# Output of a DFT surrogate for real and hypothetical materials (not calculations)

Au5ZnSb (P4/mmm) / ML-r2SCAN meta-GGA / ħω_p: 6.98 eV
Ba2Mg2Si3PPd4 (R-3, rhombohedral) / ML-r2SCAN meta-GGA / ħω_p: 3.42 eV
InPtO2 (I-4c2, tetragonal) / ML-r2SCAN meta-GGA / ħω_p: 3.47 eV
NiSnTe (Pca21, orthorhombic) / ML-r2SCAN meta-GGA / ħω_p: 1.66 eV
SrCa3N (P21/c) / ML-r2SCAN meta-GGA / ħω_p: 1.97 eV
Ba3Sr2Ga2 (C2/m, monoclinic) / ML-r2SCAN meta-GGA / ħω_p: 1.68 eV
Ca2Pt6Sn (C2/m, monoclinic) / ML-r2SCAN meta-GGA / ħω_p: 3.57 eV
KIr2O6 (P-31m, trigonal) / ML-r2SCAN, from the Fermi surface / average plasma frequency: 0.94 eV
Y2IrAuN (P4/mmm) / ML-r2SCAN meta-GGA / ħω_p: 5.14 eV
LaMg2Ca4 (R3, rhombohedral) / ML-r2SCAN meta-GGA / ħω_p: 1.68 eV
TaWAs (P-62m) / ML-r2SCAN meta-GGA / ħω_p: 3.06 eV
Ti12Al4CoPt2Rh (F-43m) / ML-r2SCAN meta-GGA / ħω_p: 1.32 eV
Ir3ZnB (Pmma) / ML-r2SCAN meta-GGA / ħω_p: 4.46 eV
CsKAl2Si2 (P4mm, tetragonal) / ML-r2SCAN meta-GGA / ħω_p: 1.76 eV
Mg4Cd3Fe3Cu2Bi2Pd6 (P4/mmm, tetragonal) / ML-r2SCAN meta-GGA / ħω_p: 4.15 eV
InYbSb2 (R-3m, rhombohedral) / ML-r2SCAN+rVV10 / ħω_p: 3.30 eV
ZrNbN2 (I41/amd, tetragonal) / ML-r2SCAN meta-GGA / ħω_p: 7.96 eV
BaPt4Cu (P-6m2, hexagonal) / ML-r2SCAN meta-GGA / ħω_p: 4.20 eV
Rh2ZnAl8 (C2/m) / ML-r2SCAN meta-GGA / ħω_p: 4.36 eV
Zr2PtGa8 (P4/mmm, tetragonal) / ML-r2SCAN meta-GGA / ħω_p: 5.06 eV
MnCuBe2 (Fm-3m, cubic) / ML-r2SCAN meta-GGA / ħω_p: 6.72 eV
PdPt3Sb8 (R-3) / ML-r2SCAN meta-GGA / ħω_p: 2.29 eV
LiFe2Pd2 (I4/mmm, tetragonal) / ML-r2SCAN meta-GGA / ħω_p: 5.69 eV
Ta2Cr21C6 (Fm-3m, cubic) / ML-r2SCAN meta-GGA / ħω_p: 1.20 eV